According to ML-r2SCAN, amorphous P17.9Ti8.2Si4.2O69.7 (remark: a learned potential made the glass) has a static k value of 8.1.

At the ML-r2SCAN level, amorphous In28As14Ga5Se53 (remark: a learned potential made the glass) shows a static k value of 17.2.

At the ML-r2SCAN level, amorphous TiNH (atomic ratio Ti:N:H = 55:12:33, density 1.966 g/cm³) (remark: a learned potential made the glass) shows a static k value of 15.3.

According to ML-r2SCAN, amorphous YRhSi (atomic ratio Y:Rh:Si = 64:4:32, density 2.788 g/cm³) (remark: a learned potential made the glass) has a static k value of 17.6.

At the ML-r2SCAN level, amorphous Ba82Sr18 oxide (remark: a learned potential made the glass) shows a static k value of 17.3.

According to ML-r2SCAN, amorphous Te44Si38Ga13Ti5 oxide (remark: a learned potential made the glass) has a static k value of 10.6.

According to ML-r2SCAN, amorphous Hf22.8Ca15.8O61.4 (remark: a learned potential made the glass) has a static k value of 16.3.

According to ML-r2SCAN, amorphous P15Si5Se80 (remark: a learned potential made the glass) has a static k value of 9.0.

According to ML-r2SCAN, amorphous Se65Ca28Ge5Zn2 oxide (remark: a learned potential made the glass) has a static k value of 9.1.

At the ML-r2SCAN level, amorphous SbTeSeO (atomic ratio Sb:Te:Se:O = 42:35:11:12) (remark: a learned potential made the glass) shows a static k value of 39.3.

At the ML-r2SCAN level, amorphous Si28.4La2.7Ge2.7O66.2 (remark: a learned potential made the glass) shows a static k value of 5.05.

According to ML-r2SCAN, amorphous GeAsTeSe (atomic ratio Ge:As:Te:Se = 46:5:17:32) (remark: a learned potential made the glass) has a static k value of 22.6.

According to ML-r2SCAN, amorphous Hf33Nb24Lu22Sr21 oxide (remark: a learned potential made the glass) has a static k value of 16.9.

At the ML-r2SCAN level, amorphous Si41N27H32 at 2.366 g/cm³ (remark: a learned potential made the glass) shows a static k value of 8.6.

According to ML-r2SCAN, amorphous Ta14.9Al9.7Zr7.8O67.5 (remark: a learned potential made the glass) has a static k value of 16.2.

At the ML-r2SCAN level, amorphous Hf68Zr32 oxynitride with 21% N (remark: a learned potential made the glass) shows a static k value of 23.6.

According to ML-r2SCAN, amorphous P69Nb31 oxide (remark: a learned potential made the glass) has a static k value of 10.1.

According to ML-r2SCAN, amorphous As44Ge22Te34 (remark: a learned potential made the glass) has a static k value of 20.2.

At the ML-r2SCAN level, amorphous Si29.2Al11.4O27.3N32.1 (remark: a learned potential made the glass) shows a static k value of 7.6.

At the ML-r2SCAN level, amorphous Ti19.3Si8.3Ge5.7O66.7 (remark: a learned potential made the glass) shows a static k value of 12.7.

According to ML-r2SCAN, amorphous GeSbS (atomic ratio Ge:Sb:S = 14:27:59) (remark: a learned potential made the glass) has a static k value of 13.7.

According to ML-r2SCAN, amorphous B11.7Hf8.8Ge8.1Y8.1O63.4 (remark: a learned potential made the glass) has a static k value of 11.3.

According to ML-r2SCAN, amorphous Bi56Nb39Ta5 oxide (remark: a learned potential made the glass) has a static k value of 28.5.

At the ML-r2SCAN level, amorphous P42Se29S29 (remark: a learned potential made the glass) shows a static k value of 8.4.

According to ML-r2SCAN, amorphous Nb15.2Ti8Ta6.5O70.3 (remark: a learned potential made the glass) has a static k value of 24.3.

According to ML-r2SCAN, amorphous Cu58B42 oxide (remark: a learned potential made the glass) has a static k value of 8.7.

At the ML-r2SCAN level, amorphous AsTeSe (atomic ratio As:Te:Se = 12:72:16) (remark: a learned potential made the glass) shows a static k value of 30.8.

According to ML-r2SCAN, amorphous Hf70Na21Si9 oxynitride with 14% N (remark: a learned potential made the glass) has a static k value of 16.2.

At the ML-r2SCAN level, amorphous Si46K35Mg19 oxide (remark: a learned potential made the glass) shows a static k value of 6.52.

According to ML-r2SCAN, amorphous Hf21.6Ta6.8Si3.9O67.8 (remark: a learned potential made the glass) has a static k value of 16.4.

According to ML-r2SCAN, amorphous Al20.1Hf8.2Ti5.2La3.7O62.7 (remark: a learned potential made the glass) has a static k value of 14.9.

According to ML-r2SCAN, amorphous Hf0.79Si0.11P0.1OxNy (N/(N+O) = 0.12) (remark: a learned potential made the glass) has a static k value of 16.0.